# Output of a DFT surrogate for known or invented materials

With ML-r2SCAN+rVV10, we obtain for HgB4P2H4Cl2 [C2/m, #12] a Poisson ratio of 0.297.